Neither calculated nor measured, every value below is a machine-learned model's estimate of what the named method would find. Some random noise has been added.

With the ML-predicted HSE06 functional, the neutral-pair binding energy (positive when the pair is more stable than its separate neutral parts) for W at a site normally held by C directly beside one Ca atom in place of a host C atom in C (Fd-3m) works out to 1.7 eV.
For an adsorbed Mn atom paired with an empty S lattice site at nearest-neighbour distance in monolayer MoS2, the binding energy (drop in energy from two distant neutral defects to one neutral pair) expected from ML-predicted HSE06 is 2.34 eV.
The short answer is that the ML-predicted HSE06 binding energy (separated minus paired, all defects neutral) for one Cl atom in an interstitial position immediately neighbouring Ca substituting for In in InP (F-43m) is 1.5 eV.
Method: ML-predicted HSE06; property: defect binding energy (pair and separate parts all uncharged, positive means bound); structure: the Y_C substitutional defect and a single Co atom replacing C in adjacent positions in the C lattice; value: 2.7 eV.
Question: For Zr on the Si sublattice paired with a vacancy left by a missing O atom at nearest-neighbour distance in orthorhombic Si2N2O, what is the neutral binding energy (referenced to the two isolated neutral defects, positive if pairing is favoured) in ML-predicted HSE06? Answer: 0.2 eV.
[ML-predicted HSE06] The pair binding energy for MoS2 (P63/mmc) containing an interstitial Cl atom and the Br-on-S substitution as nearest neighbours (remark: all defects neutral) is about 1.21 eV.
Q: What is the ML-predicted HSE06 neutral-pair binding energy for α-Al2O3 containing H at an interstitial site and one Ni atom in an interstitial position as nearest neighbours? A: 1.0 eV.
When H at a site normally held by O as a nearest neighbour of the vanadium interstitial in TiO2 (I41/amd) is treated with ML-predicted HSE06, the pair binding energy (neutral charge states, negative if unbound) is 1.0 eV.
Modelling the first-neighbour pair formed by Na at an interstitial site and one Bi atom in place of a host Hf atom in Hf0.5Zr0.5O2 in hafnia's polar orthorhombic form, with Hf and Zr in alternate (001) planes with ML-predicted HSE06, one finds that the defect binding energy (pair and separate parts all uncharged, positive means bound) is 1.8 eV.
Estimated pair binding energy for Be at a site normally held by Y immediately neighbouring the Sb-on-O substitution in Y2O3 (Ia-3) (remark: all defects neutral) (ML-predicted HSE06): 3.8 eV.
Using ML-predicted HSE06, we find that the pairwise binding energy for the nearest-neighbour configuration of a single Cl atom replacing O and a single Bi atom replacing O in ZnO (remark: all defects neutral) is 0.8 eV.
System: Bi at a site normally held by Ga immediately neighbouring the Cr_i defect in In0.5Ga0.5As, with In and Ga in alternate (001) planes (the real alloy is mostly random) (remark: all defects neutral); functional: ML-predicted HSE06; defect-defect binding energy: about 0.9 eV.
Going by ML-predicted HSE06, the complex binding energy (sum of the two neutral formation energies minus that of the neutral pair) for the nearest-neighbour pair of an empty O lattice site and Nb on the Si sublattice in α-quartz SiO2 should be about 0.99 eV.
In the case of Ga2O3 with Zn on the Ga sublattice sitting right next to As on the O sublattice, the neutral-pair binding energy (positive when the pair is more stable than its separate neutral parts) from ML-predicted HSE06 is about 1.17 eV.
For the first-neighbour pair formed by the Zr interstitial and Cl occupying one As site in zinc-blende AlAs (remark: all defects neutral), ML-predicted HSE06 gives the pair binding energy as 0.7 eV.
Density functional theory with ML-predicted HSE06 puts the binding energy for the nearest-neighbour configuration of interstitial B and a vacancy left by a missing Zn atom in zinc-blende ZnS (remark: all defects neutral) at 6.3 eV.
